# Predictions of a model fitted to DFT for known or invented materials

When HfTe2/1L-h-BN is calculated with ML-r2SCAN+rVV10 with HSE06 band edges (remark: this method failed a lab check), the n-type SBH is 3.8 eV.
When Ru (10-10)/1L-PtTe2 is calculated with ML-r2SCAN+rVV10 with HSE06 band edges (remark: this method failed a lab check), the n-type SBH is 1.1 eV.
We ran ML-r2SCAN+rVV10 with HSE06 band edges on Zn (0001)/1L-Sb2Te3 (remark: this method failed a lab check) and found that its n-type SBH is -0.2 eV.
When NbC (100)/1L-ZrS2 is calculated with ML-r2SCAN+rVV10 with HSE06 band edges (remark: this method failed a lab check), the n-type SBH is 0.3 eV.